# Predictions of a model fitted to DFT

Compound & Space group & Theory & Result \\
\hline
Hf5MgPt2W2Zn8 & #11 & ML-r²SCAN & average interband ε₂ between 800 and 2500 nm 38.0 \\
KPrTe2 & #227 & ML-r2SCAN+rVV10 and r2SCAN & Eb (electron polaron) 31 meV \\
AgBGeTe4 & I-4 & ML-r2SCAN with spin–orbit coupling & spin-splitting parameter α of the valence band 0.3647 eV Å \\
Zr6P2N & P-62m & ML-r²SCAN & Poisson's ratio σ 0.273 \\